Co on Li's site in Li2O (Fm-3m) (in the growth that favours it most) was studied in ML-r2SCAN with HSE06 band edges (remark: further charges may be stable), where its E_form at the VBM (q = -1) equals 7.64 eV.
Within ML-r2SCAN+U, Co14MoO24 (P-1) is found to have an energy separation to the next valence band of the same spin of 0.021 eV.
Within ML-r2SCAN, RuRb3O3 (Immm) is found to have an estimated smallest valence-to-conduction band separation at the same k-point of 0.90 eV.
Within ML-r2SCAN, TbIr3Rh2 (P6/mmm) is found to have a ratio of bulk modulus to shear modulus of 2.33.
AlHgAgF6 (P2_1) was studied in ML-r2SCAN, where its crystal density equals 6.02 g/cm3.
Within ML-r2SCAN, Cs3Pb2F7 (I4/mmm) is found to have an elastic modulus c33 of 64 GPa.
Within ML-r2SCAN, InZrNi2 (P4/mmm) is found to have a lowest-energy plasmon of 13.9 eV.
N_O in ZnCaP2O7 (P-1) was studied in ML-HSE06 (remark: further charges may be stable), where its donor level (0/+) below Ec equals 6.04 eV.